Surrogate-model predictions

Q: What does ML-predicted HSE06 give for a Ga substitutional on Ge complexed with a Mg substitutional on Ge in rutile GeO2?
A: The pair binding energy (Ga_Ge^{1-} + Mg_Ge^{2-} -> (Ga_Ge–Mg_Ge)^{3-}, positive = bound) is -0.84 eV.

Task: estimate the surrogate HSE06 result for interstitial F next to interstitial vanadium (V, which isn't a vacancy) in rhombohedral LaAlO3 (space group R-3c).
Answer: pair binding energy (F_i^{1-} + vanadium_i^{3+} -> (F_i–vanadium_i)^{2+}, positive = bound) 0.98 eV

Task: estimate the ML-estimated HSE06 result for a Zr substitutional on Mg complexed with a Mg vacancy in periclase (MgO).
Answer: pair binding energy (Zr_Mg^{0} + V_Mg^{2-} -> (Zr_Mg–V_Mg)^{2-}, positive = bound) 0.35 eV

Task: estimate the ML-HSE06 result for an Ag substitutional on Hf complexed with a S substitutional on O in monoclinic HfO2.
Answer: pair binding energy (Ag_Hf^{1-} + S_O^{2+} -> (Ag_Hf–S_O)^{1+}, positive = bound) 3.91 eV

Q: What does ML-HSE06 give for a Fe substitutional on Hf complexed with an In substitutional on Si in hafnon (HfSiO4)?
A: The pair binding energy (Fe_Hf^{2-} + In_Si^{1-} -> (Fe_Hf–In_Si)^{3-}, positive = bound) is -0.48 eV.

Task: estimate the surrogate HSE06 result for a W substitutional on Hf complexed with an interstitial C atom in ordered Hf0.5Zr0.5O2 (space group Pc, no. 7) (atomically ordered alloy).
Answer: pair binding energy (Fermi level at the host's own trapped hole's level, positive = bound) -0.56 eV

Task: estimate the ML-predicted HSE06 result for an interstitial H atom complexed with an interstitial Li atom in c-Si.
Answer: pair binding energy (neutral defects, positive = bound) 1.59 eV

Q: What does estimated HSE06 give for a La substitutional on Mo complexed with a Ta substitutional on Mo in molybdenite (MoS2) (space group P6_3/mmc, no. 194)?
A: The pair binding energy (La_Mo^{1+} + Ta_Mo^{1-} + h⁺ -> (La_Mo–Ta_Mo)^{1+}, positive = bound) is 0.58 eV.